Surrogate-model predictions

At the surrogate r²SCAN+rVV10 level, P4/mmm MnPt(001) on Fm-3m NbC(100) shows a W_sep of 2.98 J/m^2.
At the surrogate r²SCAN+rVV10 level, a film of orthorhombic Pd₃B (001) on orthorhombic Ge₂ON₂ (100) (remark: this method failed a lab check: work of separation) shows a W_sep of 2.34 J/m^2.
At the surrogate r²SCAN+rVV10 level, a film of tetragonal MnIr (110) on hexagonal Ti₃Se₄ (10-10) shows a W_sep of 2.14 J/m^2.
According to surrogate r²SCAN+rVV10, a film of cubic ThSe (100) on cubic LaPb₃ (110) has a W_sep of 1 J/m^2.